At the ML-DFT-r2SCAN level, tetragonal C1 Si4 Ti1 (I4/mcm) shows an imaginary relative permittivity (2nk) at 633 nm of 16.3.
At the ML-r²SCAN+rVV10 level, P4Te2Se (R-3m) shows an imaginary relative permittivity (2nk) at 633 nm of 33.0.
According to ML-DFT-r2SCAN, La2Fe3Sn5 (C2/m) has an imaginary relative permittivity (2nk) at 633 nm of 20.0.
According to ML-DFT-r2SCAN, tetragonal Hf4 La1 Ru6 Zr1 (P4/mmm) has an imaginary relative permittivity (2nk) at 633 nm of 22.2.
At the ML-DFT-r2SCAN level, rhombohedral Al5 Cu5 Rh1 Si2 V1 (R-3) shows an imaginary relative permittivity (2nk) at 633 nm of 26.0.
At the ML-DFT-r2SCAN level, tetragonal Ca5 Mg4 Pd1 (P4/mmm) shows an imaginary relative permittivity (2nk) at 633 nm of 7.1.
According to ML-DFT-r2SCAN, TiNbZn2 (P4/mmm) has an imaginary relative permittivity (2nk) at 633 nm of 17.7.
According to ML-DFT-r2SCAN, tetragonal B2 Mn3 Ni4 Si3 Y1 (P4/mmm) has an imaginary relative permittivity (2nk) at 633 nm of 20.6.